Learned estimates of DFT results:

Ti4Sn2As2N4O3 (space group R-3m) by ML-HSE06 hybrid DFT -> predicted bandgap energy 0.00 eV
K3Sr12N2O14F9 (space group I4/m) by ML-HSE06 hybrid DFT -> predicted bandgap energy 3.76 eV
C9H8MgN2O6 (space group Cc) by ML-HSE06 hybrid DFT -> predicted bandgap energy 4.28 eV
KRbZnCl4 (space group C2) by ML-HSE06 hybrid DFT -> predicted bandgap energy 5.88 eV
Y3Si2O8Cl (space group Pnma) by ML-HSE06 hybrid DFT -> predicted bandgap energy 6.44 eV
Mn2O7 (space group Cmc21) by ML-HSE06 hybrid DFT -> predicted bandgap energy 2.23 eV
Cr2TaO6 (space group P4_2nm) by ML-HSE06 hybrid DFT -> predicted bandgap energy 0.09 eV
Sc9Bi3Te2S20 (space group P2_1/m) by ML-HSE06 hybrid DFT -> predicted bandgap energy 1.05 eV
CoPtRh2O6 (space group Cmmm) by ML-HSE06 hybrid DFT -> predicted bandgap energy 0.63 eV
Zn3GaN3 (space group P21/c) by ML-GW (G0W0 from r2SCAN) -> predicted bandgap energy 1.33 eV
magnesium hexafluorostannate (space group R-3) by ML-GW (G0W0 from HSE06) -> predicted bandgap energy 10.82 eV
InSnF5 (space group Immm) by ML-HSE06 hybrid DFT -> predicted bandgap energy 3.66 eV
GdSb3O9 (space group P2_1/m) by ML-DD-RSH-CAM with spin-orbit coupling -> predicted bandgap energy 4.94 eV
Sm10Te19 (space group P42/n) by ML-HSE06 hybrid DFT (remark: 4f levels left out) -> predicted bandgap energy 0.03 eV
FeIr3O6 (space group I4_1/amd) by ML-HSE06 hybrid DFT -> predicted bandgap energy 0.87 eV
CsYCuBr6 (space group P1) by ML-HSE06 hybrid DFT -> predicted bandgap energy 1.95 eV
CaMoF5 (space group C2/c) by ML-HSE06 hybrid DFT -> predicted bandgap energy 3.92 eV
Ca4SnBi4 (space group P3m1) by ML-HSE06 hybrid DFT -> predicted bandgap energy 0.00 eV
As2S3 (space group Ia-3) by ML-HSE06 hybrid DFT -> predicted bandgap energy 2.61 eV
In2GaF8 (space group C2/m) by ML-HSE06 hybrid DFT -> predicted bandgap energy 0.00 eV
Ba12Ga8Se15 (space group C222) by ML-HSE06 hybrid DFT -> predicted bandgap energy 0.52 eV
Ag3RuO4 (space group P1) by ML-HSE06 hybrid DFT -> predicted bandgap energy 1.34 eV
LiBeSb (space group F-43m) by ML-HSE06 hybrid DFT -> predicted bandgap energy 1.22 eV
Cs2Y2SeTe3 (space group P3m1) by ML-HSE06 hybrid DFT -> predicted bandgap energy 1.92 eV